Estimates for ideal, clean interfaces

[estimated r2SCAN+rVV10] P63mc Ru7B3(0001) on P-3m1 Er2O2Se(0001) (remark: this method failed a lab check: work of separation): work of separation = 2.14 J/m²
[estimated r2SCAN+rVV10] Pa(101) grown on LaOS(201) (remark: this method failed a lab check: work of separation): work of separation = 2.92 J/m²
[estimated r2SCAN+rVV10] Fd-3m LaRh2(110) on P4/mmm PdHg(101): work of separation = 2.47 J/m²
[estimated r2SCAN+rVV10] FeB(001) grown on Al(110): work of separation = 3.03 J/m²